crystal  space group  method  vibrational free energy (1000 K) [meV/atom]
orthorhombic Sc6MgIn  Fmm2  ML-r2SCAN  -398
trigonal ScAlTeO6  P-31c  ML-r2SCAN  -149